# A fitted model's guesses for known or invented materials (not calculations)

[ML-r2SCAN+rVV10] BiTeH (Pmmn), (011) facet: ionisation energy = 5.07 eV
[ML-r2SCAN+D4] Li2HfI6 (R-3), (0001) surface: ionisation energy = 6.56 eV
[ML-r²SCAN] Rb3Sr2Dy3Mo4O20 (R-3), (01-12) facet (remark: 4f levels left out): ionisation energy = 5.45 eV
[ML-r²SCAN] Ag2Te2O7 (P-1), (010) surface: ionisation energy = 6.55 eV
[ML-r²SCAN] LiMgSiTe (R-3m), (0001) facet: ionisation energy = 3.11 eV
[ML-r2SCAN+rVV10] Ca6Mg2Sb2Te5 (R-3m), (10-110) facet: ionisation energy = 4.26 eV
[ML-r2SCAN+rVV10] C16H12Br2CuN4 (P-1), (001) facet: ionisation energy = 5.56 eV
[ML-r²SCAN] BaBi2O(BO3)2 (R32), (0001) facet: ionisation energy = 4.77 eV
[ML-r²SCAN] CaPO3 (R-3), (10-11) facet: ionisation energy = 5.52 eV
[ML-r²SCAN] SrSb2O6 (P-31m), (0001) facet: ionisation energy = 5.02 eV
[ML-r²SCAN] InTaBr3 (Fddd), (010) facet: ionisation energy = 4.42 eV
[ML-r²SCAN] Ra2Si (Fm-3m), (111) facet: ionisation energy = 1.86 eV
[ML-r²SCAN] NaCaBr3 (R-3), (0001) facet: ionisation energy = 7.89 eV
[ML-r²SCAN] Cs3MgCd2H2Br7 (C2), (20-3) facet: ionisation energy = 5.99 eV
[ML-r²SCAN] Li4Sn3S8 (C2/c), (110) facet: ionisation energy = 6.13 eV
[ML-r2SCAN+rVV10] Na7Ge3Se7 (P-1), (001) facet: ionisation energy = 4.33 eV